Approximate values: calculated results with some random noise added.

Based on approximate HSE06, the metastable transition level ε(4+/3+) measured down from the CBM for an oxygen divacancy in tetragonal GeO2 (remark: v_O–v_O(+4) may not be converged) is estimated at about 1.99 eV.
Here the metastable transition level ε(1−/2−) measured down from the CBM for Al on Si's site next to O on N's site in Si2N2O (Cmc21) (remark: the host may rearrange around Al_Si–O_N(-2)) is given by approximate HSE06 as about 1.96 eV.
Approximate HSE06 | As on Si's site next to interstitial F in diamond cubic Si (Fd-3m) | metastable transition level ε(2+/1+) measured down from the CBM | about -0.2 eV
Applied to C on N's site next to a vacancy of Ga in wurtzite GaN (P63mc) (remark: C_N–v_Ga(+2) can rearrange into a lower defect; C_N–v_Ga can rearrange into a lower defect), approximate HSE06 gives the metastable transition level ε(2+/1+) measured down from the CBM as 1.65 eV.
The predicted metastable transition level ε(1+/0) measured down from the CBM for a defect pair of substitutional silicon on the aluminum site and substitutional germanium on the aluminum site in wurtzite AlN, using approximate HSE06, is 2.1 eV.
According to approximate HSE06, the metastable transition level ε(6+/5+) measured down from the CBM for a defect pair of substitutional tin on the hafnium site and substitutional carbon on the oxygen site in baddeleyite-type HfO2 (remark: the host may rearrange around C_O–Sn_Hf(+6); C_O–Sn_Hf(+6) may not be converged) equals about 3.93 eV.
If approximate HSE06 is used for a defect pair of a tin vacancy and substitutional tantalum on the tin site in rutile SnO2 (P4_2/mnm) (remark: the host may rearrange around Ta_Sn–v_Sn(0); Ta_Sn–v_Sn can rearrange into a lower defect), the resulting metastable transition level ε(0/1−) measured down from the CBM is about 0.13 eV.
The approximate HSE06 data give the metastable transition level ε(1−/2−) measured down from the CBM for B on Ge's site next to interstitial F in diamond-cubic Ge (Fd-3m) as 0.2 eV.
We report the approximate HSE06 metastable transition level ε(2−/3−) measured down from the CBM for Al on Hf's site next to Mg on Hf's site in monoclinic HfO2 (P21/c) as 4.08 eV.
Result for a defect pair of substitutional lutetium on the hafnium site and substitutional carbon on the oxygen site in monoclinic HfO2 (remark: the host may rearrange around C_O–Lu_Hf(+5); C_O–Lu_Hf(+5) may not be converged), approximate HSE06 level, metastable transition level ε(5+/4+) measured down from the CBM: 2.6 eV.
